crystal & theory & remark & result \\
\hline
CuAl(11-2) [C2/m]/In2O3(110) [Ia-3] interface & ML-r2SCAN+rVV10 & this method failed a lab check & work of separation W_sep 2.30 J/m^2 \\
InxGa1−xAs (x = 0.3125)–Al0.125Ga0.875As0.875P0.125 heterointerface, (001) orientation, at the in-plane lattice constant of InP & ML-HSE06+SOC & this method failed a lab check & valence band offset ΔE_v (positive if lower in Al0.125Ga0.875As0.875P0.125) -0.01 eV \\